Output of a DFT surrogate for known or invented materials (not calculations).

At the ML-r2SCAN+rVV10 and r2SCAN level, S3Sc2 (space group R-3) shows an effective LO phonon energy ħω_LO of 48.3 meV. At the ML-r²SCAN level, AlGaP3 (space group Pnma) shows an effective LO phonon energy ħω_LO of 36.9 meV. At the ML-r²SCAN level, Ca2O6PrSb (space group Cmme) shows an effective LO phonon energy ħω_LO of 57.1 meV. At the ML-r²SCAN level, CuLaO2 (space group P3m1) shows an effective LO phonon energy ħω_LO of 47.0 meV. According to ML-r²SCAN, O11Si3Ti2Zn (space group R-3c) has an effective LO phonon energy ħω_LO of 82.9 meV. At the ML-r²SCAN level, CsSe4VZn (space group P-1) shows an effective LO phonon energy ħω_LO of 12.4 meV. According to ML-r²SCAN, FeInO3 (space group R-3) has an effective LO phonon energy ħω_LO of 70.2 meV. At the ML-r²SCAN level, Ac2CdO6Pt (space group P21/c) shows an effective LO phonon energy ħω_LO of 44.4 meV. According to ML-r²SCAN, InRh2SbZr2 (space group I-42d) has an effective LO phonon energy ħω_LO of 27.6 meV. At the ML-r²SCAN level, Ge3O16SiTi4 (space group P1) shows an effective LO phonon energy ħω_LO of 83.7 meV. According to ML-r²SCAN, Bi2Cu2O5 (space group Ibam) has an effective LO phonon energy ħω_LO of 42.7 meV. At the ML-r²SCAN level, CaN2Si (space group P21/c) shows an effective LO phonon energy ħω_LO of 61.4 meV. At the ML-r²SCAN level, LaO4RbSi (space group P212121) shows an effective LO phonon energy ħω_LO of 50.4 meV. At the ML-r2SCAN+rVV10 and r2SCAN level, Br9Cs3Y2 (space group P42/mmc) shows an effective LO phonon energy ħω_LO of 15.0 meV. At the ML-r²SCAN level, Zn3As4Pd3W3O28 (space group P-1) shows an effective LO phonon energy ħω_LO of 57.8 meV. According to ML-r²SCAN, Ag4O4SeTe (space group P213) has an effective LO phonon energy ħω_LO of 23.4 meV. According to ML-r2SCAN+rVV10 and r2SCAN, La2S3 (space group P21/m) has an effective LO phonon energy ħω_LO of 34.8 meV. According to ML-r²SCAN, O4Sc2Sr (space group I4122) has an effective LO phonon energy ħω_LO of 69.4 meV. According to ML-r2SCAN+rVV10 and r2SCAN, Ba5IrO7Te4Y2 (space group Fmmm) has an effective LO phonon energy ħω_LO of 28.9 meV. According to ML-r²SCAN, GaO6Y3 (space group Ia-3) has an effective LO phonon energy ħω_LO of 69.0 meV. According to ML-r2SCAN+rVV10 and r2SCAN, Bi2S4Zn (space group C2/m) has an effective LO phonon energy ħω_LO of 26.1 meV. According to ML-r2SCAN+rVV10 and r2SCAN, GaSnGe4Te5Se (space group Pna21) has an effective LO phonon energy ħω_LO of 17.0 meV. According to ML-r²SCAN, AlGaLiNaTe4 (space group P4/nmm) has an effective LO phonon energy ħω_LO of 22.8 meV. At the ML-r²SCAN level, Na3LuO3 (space group R-3c) shows an effective LO phonon energy ħω_LO of 57.0 meV.